Calculated results with some random noise added

Compound  Space group  System  Functional  Remark  Result
In2O3  Ia-3  Cu migration by the interstitial mechanism, bixbyite, charge +2, unpaired electrons: 1  approximate r2SCAN meta-GGA  -  migration barrier for 3D diffusion 0.06 eV
hafnon (HfSiO4)  -  Al on the Si site neighboring F on the O site  approximate HSE06 hybrid DFT  -  binding energy (isolated defects minus complex) for (Al_Si–F_O)× from Al_Si′ + F_O• 1.3 eV
ordered Hf0.5Zr0.5O2  Pc, #7  F on the O site neighboring N on the O site, an ordered alloy  approximate HSE06 hybrid DFT  -  binding energy (isolated defects minus complex) for (F_O–N_O)′ from F_O× + N_O′ -0.01 eV
rhombohedral perovskite LaAlO3  -  Sr on the La site  approximate HSE06 hybrid DFT  -  transition level ε(1-/0) measured from the VBM -0.23 eV
diamond cubic Si  Fd-3m  C on Si's site next to interstitial Na  approximate HSE06 hybrid DFT  -  binding energy (isolated defects minus complex) for (C_Si–Na_i)• from C_Si× + Na_i• -1 eV
wurtzite AlN  -  S on the N site  approximate HSE06 hybrid DFT  -  transition level ε(0/1+) measured from the VBM 5.26 eV
monoclinic ZrO2  P21/c  interstitial H next to interstitial O  approximate HSE06 hybrid DFT  -  binding energy (isolated defects minus complex) for Fermi energy at mid-gap 0.86 eV
polar orthorhombic HfO2  Pca2_1, #29  Si on the Hf site neighboring the O vacancy  approximate HSE06 hybrid DFT  -  binding energy (isolated defects minus complex) for neutral defects 1.09 eV
YOF  R-3m  B migration by the vacancy mechanism, rhombohedral, on Y's site, paired with a vacancy of Y, charge -3  approximate r2SCAN meta-GGA  The lowest form's or the saddle's largest moves, in the smaller cell and then in HSE06, add up to over 0.8 Å, so HSE06's value is less sure  Em in the (0 0 1) plane 3.03 eV
theta-Al2O3  -  Al vacancy neighboring interstitial H  approximate HSE06 hybrid DFT  -  binding energy (isolated defects minus complex) for (V_Al–H_i)× from V_Al′ + H_i• 2.07 eV
β-Ga2O3  -  Ge on the Ga site neighboring the Ga vacancy  approximate HSE06 hybrid DFT  v_Ga can rearrange into a lower defect  binding energy (isolated defects minus complex) for neutral defects 3.47 eV
alpha-quartz SiO2  P3221  Mg on Si's site next to interstitial Na  approximate HSE06 hybrid DFT  the host may rearrange around Mg_Si–Na_i(+2); the host may rearrange around Mg_Si(+1); a lower state of Mg_Si(+1) may be missing  binding energy (isolated defects minus complex) for (Mg_Si–Na_i)•• from Mg_Si• + Na_i• 0.33 eV